CsAuSe (space group Cmcm); ML-r2SCAN+rVV10 and r2SCAN; highest infrared-active longitudinal optical mode frequency 241 1/cm
BiSF (space group Pnma); ML-r2SCAN+rVV10 and r2SCAN; highest infrared-active longitudinal optical mode frequency 355 1/cm
Co2P3O8 (space group C2/m); ML-r2SCAN+U and HSE06; highest infrared-active longitudinal optical mode frequency 1222 1/cm
RbBr (space group Pm-3m); ML-r2SCAN and r2SCAN+rVV10; highest infrared-active longitudinal optical mode frequency 135 1/cm
Pa7TaNa8O24 (space group R3); ML-DFT (r2SCAN); highest infrared-active longitudinal optical mode frequency 769 1/cm
C9H14N4O (space group P-1); ML-DFT (r2SCAN); highest infrared-active longitudinal optical mode frequency 3385 1/cm
SnBeAs2 (space group P-4m2); ML-DFT (r2SCAN); highest infrared-active longitudinal optical mode frequency 526 1/cm
Bi18Hg2SnMn3Se30O4 (space group C2/c); ML-r2SCAN+rVV10 and r2SCAN; highest infrared-active longitudinal optical mode frequency 406 1/cm